Formula  Symmetry  System  Functional  Remark  Result
Mg2MoSi2  #12  -  ML-DFT-r2SCAN  -  plasma frequency 2.91 eV
(112) TaW2N5 surface  #63  -  ML-DFT-r2SCAN  -  work function φ 4.75 eV
LaAuGa  Imm2  (010) surface  ML-DFT-r2SCAN  -  work function φ 2.85 eV
glassy (SnO2)0.635(ZnO)0.323(Al2O3)0.042  -  -  ML-r²SCAN+rVV10  a learned potential made the glass  density 6.17 g/cm^3
Rb2Nb2P2S11  #11  -  an ML model of an optimally tuned hybrid with spin-orbit coupling  -  predicted E_gap 2.99 eV
Co2IrSi  #216  -  ML-DFT-r2SCAN  -  shear modulus 79 GPa
Y2Cr2Sb3P3  #5  -  ML-r²SCANh  -  formation energy -0.75 eV/atom
RuP2(010)/CdZnTe2(100) [zincblende (110)] junction, fit 2  -  -  ML-r²SCAN+rVV10 with HSE06 band edges  -  band offset VBM(RuP2) − VBM(CdZnTe2) -0.30 eV
Cs2BaNb2O7  C2/m  Nb migration by the interstitial mechanism, charge: 2, path: the easiest  ML-r²SCAN on a learned potential's paths  -  migration barrier Em 1.54 eV
CdMgS2  Pmc21  Mg migration by the vacancy mechanism, charge: 2, path: the easiest  ML-HSE06 on a learned potential's paths  -  migration barrier Em 0.97 eV
(210) Pa3Ga surface  #221  -  ML-DFT-r2SCAN  -  E_surf 1.61 J m⁻²
stack of two InSiS3 monolayers  -  -  ML-r²SCAN+rVV10  this method failed a lab check  work of separation 0.242 J m⁻²
amorphous Au74Hf26 oxide  -  -  ML-DFT-r2SCAN  a learned potential made the glass  DC dielectric constant 15.9
Ge4As2Te7(0001)/SnTe(111) junction  -  -  ML-r²SCAN+rVV10 with HSE06 band edges  -  band offset VBM(Ge4As2Te7) − VBM(SnTe) -0.38 eV
(103) Al2VCrPt4 surface  #62  -  ML-r²SCAN+rVV10  -  work function φ 4.61 eV
junction between KSb0.75Ta0.25O3 and CaZrO3 grown on YInO3(001)  -  -  an ML model of a dielectric-dependent hybrid + SOC  this method failed a lab check  band offset VBM(KTa0.25Sb0.75O3) − VBM(CaZrO3) -0.14 eV
ZrSbSi  #12  -  ML-DFT-r2SCAN  -  plasma frequency 3.67 eV
AlAs(110)/GaP(110) junction  -  -  ML-r²SCAN+rVV10 with HSE06 band edges  -  band offset VBM(AlAs) − VBM(GaP) -0.14 eV
Pm31BaN31Al  #2  -  ML-HSEsol  4f levels left out  predicted E_gap 0.00 eV
Cu3PS4  I-42m  at 300 K  ML-DFT-r2SCAN  -  lattice contribution to thermal conductivity in the isotopically pure limit 4.6 W/(m K)
LaCoGa4  #65  -  ML-DFT-r2SCAN  -  plasma frequency 3.08 eV
Fr3LiPa2Se6  #12  -  ML-r²SCAN+rVV10  -  electron effective mass m* 12.0 m0
glassy Ge11As21Se24S44 (at.%)  -  -  an ML model of a learned potential  -  density 3.18 g/cm^3
NdSn7N7O5  #162  -  ML-DFT-r2SCAN  4f levels left out  predicted E_gap 1.27 eV